Learned estimates of DFT results for materials that may not exist (not first-principles results).

Task: estimate the ML-DFT-r2SCAN result for orthorhombic N2 Ti1 Y1(210) [Pnma, orthorhombic].
Answer: surface energy per unit area 1.60 J m⁻²

Q: What does ML-DFT-HSE06 give for tetragonal Ag4 S8 Ti5 [I-4, tetragonal]?
A: The predicted E<sub>gap</sub> is 0.50 eV.